Estimated by a model fitted to DFT

A defect pair of a carbon-on-magnesium substitution and a scandium-on-magnesium substitution (C_Mg–Sc_Mg) in rocksalt MgO was studied in ML-HSE06 (remark: shallow levels aren't counted), where its transition level (+3/+1) below Ec equals 2.75 eV. A defect pair of a calcium-on-silicon substitution and a magnesium-on-silicon substitution (Ca_Si–Mg_Si) in low quartz (SiO2) was studied in estimated HSE06 (remark: shallow levels aren't counted), where its acceptor level (0/-1) below Ec equals 4.82 eV. Within estimated HSE06, a defect pair of an arsenic-on-oxygen substitution and a chlorine-on-oxygen substitution (As_O–Cl_O) in wurtzite BeO (No. 186) (remark: shallow levels aren't counted) is found to have a transition level (0/-2) below Ec of 0.9 eV. Within estimated HSE06, Ca on Al's site next to Ga on O's site in alpha-Al2O3 (R-3c) (remark: shallow levels aren't counted) is found to have a double acceptor level (-1/-2) below Ec of 3.19 eV. Within ML-estimated HSE06, a defect pair of a cobalt-on-silicon substitution and a fluorine-on-carbon substitution (Co_Si–F_C) in 4H-SiC (No. 186) (remark: shallow levels aren't counted) is found to have a double acceptor level (-1/-2) below Ec of 0.01 eV. Within ML-HSE06, a defect pair of a boron-on-zirconium substitution and the oxygen self-interstitial (B_Zr–O_i) in monoclinic ZrO2 (remark: shallow levels aren't counted) is found to have a transition level (-1/-3) below Ec of 2.59 eV. A defect pair of a zirconium-on-silicon substitution and a carbon interstitial defect (Zr_Si–C_i) in beta-Si3N4 was studied in surrogate HSE06 (remark: shallow levels aren't counted), where its double acceptor level (-1/-2) below Ec equals 2.12 eV. Within ML-estimated HSE06, a defect pair of a copper-on-silicon substitution and an oxygen-on-nitrogen antisite defect (Cu_Si–O_N) in sinoite (Si2N2O) (remark: shallow levels aren't counted) is found to have a donor level (+1/0) below Ec of 6.34 eV. Within estimated HSE06, a vacancy of Ga next to interstitial F in zinc-blende GaP (F-43m) (remark: shallow levels aren't counted) is found to have a double acceptor level (-1/-2) below Ec of 1.32 eV. Within surrogate HSE06, a defect pair of a beryllium-on-titanium substitution and a tantalum-on-titanium substitution (Be_Ti–Ta_Ti) in tetragonal TiSrO3 (No. 140) (remark: shallow levels aren't counted) is found to have a transition level (+1/-1) below Ec of 2.55 eV. As on N's site next to Mg on Al's site in wurtzite AlN (P63mc) was studied in ML-HSE06 (remark: shallow levels aren't counted), where its transition level (+4/+3) below Ec equals 5.15 eV. Within estimated HSE06, a defect pair of a cadmium-on-zirconium substitution and a gallium-on-hafnium substitution (Cd_Zr–Ga_Hf) in ZrHfO4 (No. 7) (an ordered alloy) (remark: shallow levels aren't counted) is found to have a transition level (-3/-5) below Ec of 0.02 eV.